Learned estimates of DFT results (not simulated directly):

| compound | space group | case | method | remark | result |
|---|---|---|---|---|---|
| glassy calcium yttrium oxide (Ca0.86Y0.14O1.07) | - | - | ML-r2SCAN | a learned potential made the glass | static dielectric constant 14 |
| GaPO4 | I-4 | at 300 K | ML-r2SCAN | - | isotopically pure lattice thermal conductivity 5 W/(m K) |
| RaCaAlTaO6 (211) | #129 | - | ML-r2SCAN | - | specific surface energy 1.2 J m-2 |
| Cu13CrGe3S16 | #218 | - | ML-r2SCAN | - | E_f -0.4 eV atom⁻¹ |
| AlZn2Si9Ni6 | #70 | - | ML-r2SCAN | - | shear modulus G 60 GPa |
| ringwoodite (Mg2SiO4) | - | substitutional Bi impurity at the O site, defect formation energy minimized over growth conditions | ML-r2SCAN with HSE06 band edges | further charges may be stable | formation energy ΔEf with the Fermi level at the center of the bandgap 6.9 eV |
| glassy S-Te-Nb (30 at.% Te and 19 at.% Nb, balance S) | - | - | ML-r2SCAN+rVV10 | a learned potential made the glass | mass density 4.2 g/cc |
| Ba2OTe | #129 | - | ML-HSE06 with spin-orbit coupling where it matters, averaged at 300 K | - | ⟨mh*⟩ (HSE06) 0.9 mₑ |